Approximate values: calculated results with some random noise added.

The approximate HSE06 hybrid DFT number for the migration barrier (in all three dimensions) of vacancy-mediated La diffusion on the Ga sublattice in zinc-blende GaP (triply negative) (remark: The r2SCAN search in 216 sites also met a path whose top is at only about 2.2 eV) is 3.00 eV.
For reference, the approximate HSE06 hybrid DFT migration barrier (within the (0 0 1) plane) for vacancy-mediated C diffusion on the N sublattice in wurtzite AlN (doubly positive) is about 3.6 eV.
The table lists the approximate r2SCAN meta-GGA migration barrier (along [0 1 0]) for vacancy-mediated In diffusion on the Al sublattice in θ-Al2O3 (triply negative) as about 2.22 eV.
For Ni migration by the interstitial mechanism in MgO (Fm-3m, rock-salt, charge +2, unpaired electrons: 2), approximate r2SCAN meta-GGA gives the migration barrier (in all three dimensions) as about 0.4 eV.
The value we adopt for the approximate HSE06 hybrid DFT migration barrier (in all three dimensions) of Al_i migration in zinc-blende BN (triply positive) is about 3.25 eV.
The entry for He migration by the interstitial mechanism in Y3Al5O12 (Ia-3d, garnet, charge 0) records the approximate r2SCAN meta-GGA migration barrier (along [1 -1 1]) as 1.43 eV.
Density functional theory with approximate HSE06 hybrid DFT puts the migration barrier (within the (0 0 1) plane) for P migration by the vacancy mechanism in BN (P63/mmc, hexagonal, on N's site, paired with a vacancy of N, charge +1) at about 5.58 eV.
If approximate r2SCAN meta-GGA is used for Ta_i migration in orthorhombic YF3 (doubly positive, unpaired electrons: 1), the resulting migration barrier (along [0 1 0]) is 1.3 eV.
According to approximate r2SCAN meta-GGA, the migration barrier (in all three dimensions) for Ge migration by the interstitial mechanism in ZnSe (F-43m, zinc-blende, charge +2) equals 0.80 eV.
The approximate HSE06 hybrid DFT prediction for the migration barrier (in all three dimensions) of Ar migration by the interstitial mechanism in Si (Fd-3m, diamond-cubic, charge 0) is 1.03 eV.
Result for Ga migration by the vacancy mechanism in Cu (Fm-3m, fcc, on Cu's site, paired with a vacancy of Cu), approximate r2SCAN meta-GGA level, migration barrier (in all three dimensions): about 0.70 eV.
Approximate r2SCAN meta-GGA puts the migration barrier (along [0 0 1]) for As_i migration in zircon-type ZrSiO4 (triply positive) at about 1.4 eV.
This section concerns B_i migration in orthorhombic YF3 (triply positive), whose migration barrier (along [0 1 0]) in approximate HSE06 hybrid DFT is 1.50 eV.
Based on approximate r2SCAN meta-GGA, the migration barrier (along [0 0 1]) for B_i migration in polar orthorhombic HfO2 (triply positive) is estimated at 0.9 eV.
The approximate r2SCAN meta-GGA prediction for the migration barrier (along [0 1 0]) of vacancy-mediated Sr diffusion on the Zr sublattice in monoclinic ZrO2 (net charge -6) (remark: The guest and the vacancy have formal charges of one sign, so they may repel, and be kept together only by the definition) is 3.26 eV.
The approximate r2SCAN meta-GGA result for the migration barrier (along [0 1 0]) of As migration by the interstitial mechanism in Al2O3 (C2/m, θ-phase, charge -1) is about 0.1 eV.
Checked the approximate HSE06 hybrid DFT migration barrier (along [0 0 1]) for P_i migration in β-Si3N4 (singly positive) and got 0.22 eV.
